Estimates, from a fitted model

# ML-estimated melting temperature [K]; ML-estimated thermal conductivity [W/(m K)]
AsBr₃O 334 0.89
LiAlSi₂S₆ 1104 2.17
K₃TbI₆ (Fm-3m) 913 0.61
LaIn₂ 1544 8.8
BiGeSe₃ 937 0.91
AsNCl2 282 1.57
bromine monofluoride (P2₁/c) 249 1.33
CuEuIn 1027 15.8